At the ML-HSE06 hybrid DFT level, Ga2Pd2O7 [No. 12] shows an estimated band gap of 2.68 eV.

At the ML-DD-RSH-CAM with spin-orbit coupling level, ZnBeTeSe [No. 160] shows an estimated band gap of 2.75 eV.

According to ML-HSE06 hybrid DFT, AgHgTeF [Pmma] has an estimated band gap of 0.97 eV.

According to ML-HSE06 hybrid DFT, Y9AlGe3S21 [R3] has an estimated band gap of 3.04 eV.

At the ML-HSE06 hybrid DFT level, Cs3PdPtBr10 [Pmn21] shows an estimated band gap of 0.88 eV.

At the ML-HSE06 hybrid DFT level, RbPbBiBr6 [P-31c] shows an estimated band gap of 3.97 eV.

At the ML-HSE06 hybrid DFT level, Ru2PdCoO6 [No. 65] shows an estimated band gap of 0.41 eV.

According to ML-HSE06 hybrid DFT, DyNaO2 [R-3m] (remark: 4f levels left out) has an estimated band gap of 5.86 eV.

At the ML-HSE06 hybrid DFT level, Mn2CoF9 [No. 5] shows an estimated band gap of 1.74 eV.

At the ML-HSE06 hybrid DFT level, SrK3TeBr3 [No. 123] shows an estimated band gap of 3.20 eV.

At the ML-HSE06 hybrid DFT level, Sr2PF [No. 141] shows an estimated band gap of 1.94 eV.

According to ML-DD-RSH-CAM, Ca2Si3O8 [No. 186] has an estimated band gap of 8.18 eV.

According to ML-G0W0 with spin-orbit coupling, SrCa3S4 [No. 221] has an estimated band gap of 4.27 eV.

At the ML-HSE06 hybrid DFT level, AuAg2Ca2P [No. 156] shows an estimated band gap of 0.00 eV.

According to ML-HSE06 hybrid DFT, BaTeSe2 [No. 6] has an estimated band gap of 1.03 eV.

At the ML-HSE06 hybrid DFT level, Ga5CuPtLa [No. 44] shows an estimated band gap of 0.00 eV.

According to ML-HSE06 hybrid DFT, Cs2CaCdI6 [P-3m1] has an estimated band gap of 3.24 eV.

At the ML-HSE06 hybrid DFT level, TiZr3Am4O14 [No. 166] shows an estimated band gap of 2.31 eV.

At the ML-HSE06 hybrid DFT level, Co2Zr2NaN5 [No. 51] shows an estimated band gap of 0.16 eV.

At the ML-HSE06 hybrid DFT level, Ba7B2Se3S7 [No. 2] shows an estimated band gap of 2.94 eV.

According to ML-HSE06 hybrid DFT, KCs2Cl3 [No. 164] has an estimated band gap of 6.29 eV.

At the ML-HSE06 hybrid DFT level, ScCuSb [F-43m] shows an estimated band gap of 0.00 eV.

According to ML-HSE06 hybrid DFT, Cs2PoCl6 [No. 225] has an estimated band gap of 3.96 eV.

At the ML-HSE06 hybrid DFT level, CaSi10P14 [P3m1] shows an estimated band gap of 0.95 eV.